Estimates, from a fitted model

# ML-estimated energy gap [eV]; ML-estimated Debye temperature [kelvins]; ML-estimated volume per atom [Å³]
KGa = 0.88, 194, 34.2
NaTaSe3 (Pnma) = 0.95, 182, 23.9
FeBiBrN2 = 1.16, 220, 18.41
CuIn3As2Te2 = 0.54, 217, 28.5
Sr9Hf3Si2Se19 = 2.04, 218, 26.8
Al4Bi3S10 = 1.72, 240, 23.2
In0.03TePb0.97 = 0.34, 167, 33.2
Y2Se3 (yttrium(III) selenide) = 2.22, 246, 27.8
AlTlTe2 = 1.27, 153, 30.8
YbY9Ru3O22 = 1.48, 473, 12.70
Ba0.25Sr1.75GeS4 = 3.18, 251, 25.4
SrTi2As4O16 = 3.09, 450, 13.44
BaHgAs1.93P0.07O7 (P-1) = 3.38, 270, 14.82
Sr6Mg2Sn2PdO14 = 2.65, 457, 13.18
Ta3KIn2O11 = 3.81, 378, 13.87
Ba2Cu0.3Co0.7H6O6 = 2.84, 307, 10.83